Surrogate-model predictions

Crystal; Space group; Case; Method; Remark; Result
monoclinic HfO2; -; interstitial Co in the first coordination shell of the N_O substitutional defect; ML-estimated HSE06; shallow levels aren't counted; distance of the +7/+6 level below the conduction band 5.25 eV
wurtzite AlN; P63mc; Li substituting for Al immediately neighbouring C occupying one Al site; ML-HSE06; shallow levels aren't counted; ε(+1/0) measured down from the conduction band edge 4.69 eV
zinc-blende GaAs; -; Sn_Ga-Ta_Ga pair; ML-predicted HSE06; shallow levels aren't counted; distance of the +3/+2 level below the conduction band 1.03 eV